Estimated by a model fitted to DFT

ML-estimated r2SCAN+rVV10 gives Fm-3m Co2MnGa(100) on P63/mmc Re(10-10) a work of separation of 5.43 J/m².